Within ML-DFT-HSE06, Cd3AgSn3F20 [P63/m] is found to have a predicted bandgap of 2.43 eV. cubic NaAu$_3$NbS$_4$ [P$\bar{4}$3m, no. 215] was studied in ML-DFT-HSE06, where its predicted bandgap equals 0.00 eV. Ti2MoPb [P4/mmm] was studied in ML-DFT-HSE06, where its predicted bandgap equals 0.00 eV. UTiSe4 [P2/m] was studied in ML-DFT-HSE06, where its predicted bandgap equals 0.67 eV.